A machine-learned model estimated all of the following values to approximate the stated functional; they are not calculations or measurements. Some random noise has been added.

For interstitial vanadium paired with interstitial ruthenium in anatase (TiO2), the binding energy (positive if they attract) (between neutral defects) at the estimated HSE06 level of theory is 0.83 eV.
Estimated HSE06 predicts the E_bind for neutral pair from neutral constituents (energy cost of separating the pair) for the H_O-Ptᵢ complex in anatase (titanium dioxide) to be about 2.5 eV.
This section concerns interstitial Cl next to a Se-for-S substitution in molybdenite (MoS2) (P63/mmc, No. 194), whose complex binding energy (positive means attraction) for neutral pair from neutral constituents in estimated HSE06 is 0.1 eV.
The estimated HSE06 prediction for the binding energy (positive if they attract) (between neutral defects) of the (Y_Zn + C_O) complex in OZn is about 1.29 eV.
Checked the estimated HSE06 complex binding energy (positive if bound) for neutral defects for the V_La-Ru_La associate in hexagonal lanthanum sesquioxide and got -0.1 eV.
For reference, the estimated HSE06 binding energy (positive if they attract) (between neutral defects) for Ba_Ti-Cr_i in rutile (TiO2) is 5.0 eV.
Based on estimated HSE06, the association energy (neutral pair from neutral constituents, positive if bound) for interstitial Co next to interstitial N in anatase TiO2 (I41/amd) is estimated at 2.9 eV.
Applied to V_O-Hf_Ti in rutile O₂Ti, estimated HSE06 gives the pair binding energy (> 0 is attractive) for neutral defects as -0.4 eV.
For a nearest-neighbor Au_Zr–Ptᵢ pair in ordered Hf₀.₅Zr₀.₅O₂ (Pc, chemically ordered alloy), we find the estimated HSE06 association energy (isolated defects minus complex) for neutral pair from neutral constituents to be 5.00 eV.
For reference, the estimated HSE06 binding energy E_b (neutral pair from neutral constituents, positive means attraction) for B on Si's site next to interstitial Ag in 3C-SiC (F-43m) is about 4.6 eV.
Within the estimated HSE06 approximation, the binding energy (positive if they attract) (between neutral defects) for an Ag–H defect pair (Ag_{Al}–H_{As}) in aluminum arsenide (AlAs) takes the value 1.59 eV.
